Estimates, from a fitted model

In Cs3PrBr6 (Fm-3m), ML-estimated melting point is 1100 kelvins. In Sr4Nb2O9, ML-estimated melting point is 2200 kelvins.